Surrogate-model predictions

Formula & Space group & System & Method & Remark & Result \\
\hline
c-Si & - & Nb–H complex (Nb_{Si}–H_{i}) & estimated HSE & - & pair binding energy (positive means attraction) for E_F at midgap 0.99 eV \\
α-Al2O3 & #167 & C–Ta complex (C_{O}–Ta_{Al}) & ML-estimated HSE & - & pair binding energy (positive means attraction) for (C_{O}–Ta_{Al})^{+1} formed from C_{O}^{-1} + Ta_{Al}^{+2} 2.26 eV \\
beta-Ga2O3 & - & C–P complex (C_{Ga}–P_{O}) & surrogate HSE & - & pair binding energy (positive means attraction) for (C_{Ga}–P_{O})^{+2} formed from C_{Ga}^{+1} + P_{O}^{+1} 1.59 eV \\
SiC & #186 & diffusion of Si-site Zn via Si vacancies, 4H, q = -4 & estimated r²SCAN & - & migration barrier 3.49 eV \\
rhombohedral AlLaO3 & - & S–Si complex (S_{O}–Si_{Al}) & surrogate HSE & - & pair binding energy (positive means attraction) for neutral pair from neutral constituents 0.17 eV \\
HfO2 & #29 & Fe–W complex (Fe_{Hf}–W_{Hf}) & ML-HSE & shallow levels aren't counted & (0/−1) acceptor level above the valence band 3.4 eV \\
wurtzite ZnO & - & Ga–Ta complex (Ga_{Zn}–Ta_{Zn}) & ML-estimated HSE & - & pair binding energy (positive means attraction) for (Ga_{Zn}–Ta_{Zn})^{+2} formed from Ga_{Zn}^{+1} + Ta_{Zn}^{+1} -0.48 eV \\
alpha-quartz SiO2 & - & As–Na complex (As_{Si}–Na_{i}) & ML-HSE & - & pair binding energy (positive means attraction) for (As_{Si}–Na_{i})^{+2} formed from As_{Si}^{+1} + Na_{i}^{+1} -1.27 eV \\
α-Ge & - & Zn–Li complex (Zn_{Ge}–Li_{i}) & ML-predicted HSE & - & pair binding energy (positive means attraction) for neutral pair from neutral constituents 1.46 eV \\
β-Si3N4 & - & Be–C complex (Be_{Si}–C_{Si}) & estimated HSE & shallow levels aren't counted & (+1/0) donor level above the valence band 0.35 eV \\
m-ZrO2 & - & W–C complex (W_{Zr}–C_{i}) & surrogate HSE & shallow levels aren't counted & (−2/−3) triple acceptor level above the valence band 5.02 eV \\
hexagonal La2O3 & - & O–Zn complex (O_{La}–Zn_{La}) & estimated HSE & - & pair binding energy (positive means attraction) for neutral pair from neutral constituents 2.59 eV \\
hexagonal GaN & - & Li–Ga complex (Li_{Ga}–Ga_{i}) & ML-estimated HSE & - & pair binding energy (positive means attraction) for neutral pair from neutral constituents 7.82 eV \\
ZB GaAs & - & Fe–N complex (Fe_{i}–N_{i}) & surrogate HSE & - & pair binding energy (positive means attraction) for (Fe_{i}–N_{i})^{+1} formed from Fe_{i}^{+1} + N_{i}^{0} 0.73 eV \\
sphalerite ZnSe & - & Al–Ti complex (Al_{Zn}–Ti_{Zn}) & surrogate HSE & shallow levels aren't counted & (+3/+2) triple donor level above the valence band 0.61 eV \\